BeNi₃Si₄ (P2/m) was studied in ML-DFT-r2SCAN, where its predicted bandgap equals 0.0 eV.
Within ML-DFT-r2SCAN, MoV₂Nb (P4/mmm) is found to have a predicted bandgap of 0.0 eV.